| Crystal | Symmetry | System | Theory | Remark | (+/0) charge transition level above the VBM [eV] |
|---|---|---|---|---|---|
| cubic Ag3AuSeS | I213, #199 | substitutional Eu on the Ag site (Eu_{Ag}) | ML-HSE | further charges may be stable | 0.94 |